AuCdSb (100) in F4̄3m by ML-RPBE → carbon adsorption energy calculated with the RPBE functional 4.53 eV
Ca5NbTl4O4F11 in C2/c, F migration by the vacancy mechanism, charge: -1, path: the easiest by ML-r²SCAN on a learned potential's paths → diffusion energy barrier 0.49 eV
amorphous La95Hf3Ta2 oxide by ML-r²SCAN+rVV10 (remark: a learned potential made the glass) → volumetric mass density 6.36 g cm⁻³
Pt₅Zn₄In in P4/mmm, neutral missing zinc atom (VZn), Zn-rich by ML-DFT-r2SCAN → formation enthalpy 1.33 eV
Zr₂CdN in P6₃/mmc, neutral missing nitrogen atom (VN), N-rich by ML-DFT-r2SCAN → formation enthalpy 4.74 eV
GaS monolayer/Y(0001) by ML-r²SCAN+rVV10 → work per unit area to rigidly separate the interface 5.50 J m⁻²
Rb₃VO₃S in P2₁/m, antisite sulfur on the oxygen sublattice (S_O) by ML-r²SCAN with HSE06 band edges (remark: further charges may be stable) → (0/+1) charge transition level above the VBM 0.66 eV
Cs3RbH4 in I4/mmm by ML-r²SCAN+rVV10 → hole effective mass m_h* 0.70 m_e
GaScO₃ (101̄) in P2/c by ML-DFT-r2SCAN → E_vac − E_VBM 6.71 eV
ZrS₃ monolayer/Cu(100) by ML-r²SCAN+rVV10 with HSE06 band edges (remark: this method failed a lab check) → φ_Bn 0.25 eV
melt-quenched amorphous Ge₁₆.₈₃Te₈.₇₄Nb₅.₈₃Si₀.₉₇O₆₇.₆₄ by ML-r²SCAN+rVV10 (remark: a learned potential made the glass) → E_form -1.81 eV/atom
NiAg₄₀Pd₁₅ in P1 by ML-DFT-r2SCAN → heat of formation -0.03 eV/atom
ScAg5B in P4/mmm by ML-DFT-r2SCAN → Drude plasma energy ħΩ_p 4.70 eV
PtTe₂ monolayer/Au(100) by ML-r²SCAN+rVV10 with HSE06 band edges (remark: this method failed a lab check) → φ_Bn 0.79 eV
KNaSn₂As₂ in P3m1 by ML-r²SCAN+rVV10 → hole effective mass m_h* 0.39 m_e
melt-quenched amorphous gallium-germanium-silicon-antimony-tellurium (21 at.% Ga, 9 at.% Ge, 11 at.% Si, 6 at.% Sb and 53 at.% Te) by an ML model of a learned potential → volumetric mass density 4.96 g cm⁻³
MoNiPt₂ in Pmmm by ML-DFT-r2SCAN → heat of formation -0.23 eV/atom
clinobarylite (BaBe₂Si₂O₇), potassium on the barium site (KBa) by ML-DD-RSH-CAM (remark: further charges may be stable) → (-1/0) charge transition level above the VBM 2.26 eV
SrMg₁₁Mn₁₂Cu₃W₂ in Amm2 by ML-DFT-r2SCAN → bulk elastic modulus 60 GPa
K0.5Ag0.5NbO3/SrSnO3 on PrScO3(001) by an ML model of a dielectric-dependent hybrid + spin-orbit coupling (remark: this method failed a lab check) → conduction band offset of SrSnO₃ with respect to K₀.₅Ag₀.₅NbO₃ 0.71 eV
La₅Hf₆Si₁₀C₆ in P3̄m1 by ML-r²SCAN+rVV10 → predicted band gap 0.00 eV
BaSn₅Ag₂ in Immm by ML-DFT-r2SCAN → Drude plasma energy ħΩ_p 4.83 eV
melt-quenched amorphous indium-tellurium-selenium-sulfur (13 at.% In, 11 at.% Te, 64 at.% Se and 12 at.% S) by ML-r²SCAN with HSE06's shift (remark: a learned potential made the glass; this method failed a lab check) → predicted Tauc gap energy E_T 1.14 eV
CdBeSe₂ in Pna2₁, cobalt on the cadmium site (CoCd), at the allowed chemical potentials that minimize its formation energy by ML-r²SCAN with HSE06 band edges (remark: further charges may be stable) → formation energy ΔE_f with the Fermi level at the center of the bandgap 0.24 eV
CuTiZr(PO4)3 in R3c by ML-r²SCAN+U → heat of formation -2.70 eV/atom
F-43m LuNiSb(110) on Fdd2 Ba3P4(100) by ML-r²SCAN+rVV10 with HSE06 band edges → valence band offset of LuNiSb with respect to Ba₃P₄ 0.67 eV
Y₅Pt₂In (112) in I4/mcm by ML-RPBE → hydrogen adsorption energy calculated with the RPBE functional -0.87 eV
InₓGa₁₋ₓAs (x = 0.25)/In₀.₁₂₅Ga₀.₈₇₅As₀.₈₁₂₅P₀.₁₈₇₅ interface on a (001) GaAs substrate by ML-HSE06 + spin-orbit coupling (remark: this method failed a lab check) → valence band offset of In₀.₂₅Ga₀.₇₅As with respect to In₀.₁₂₅Ga₀.₈₇₅As₀.₈₁₂₅P₀.₁₈₇₅ 0.15 eV
InMn2I5 in I4/mcm by ML-r²SCAN+rVV10 → predicted band gap 2.04 eV
Pr3GaN in Pm-3m by ML-DFT-r2SCAN → shear modulus of elasticity 53 GPa
Na₃ThF₇ in Cm by ML-DFT-r2SCAN → electron effective mass 0.65 m_e
Ca5Zr3Si7SeO28 in P2/m by ML-DFT-r2SCAN → r2SCAN electronic dielectric constant 3.19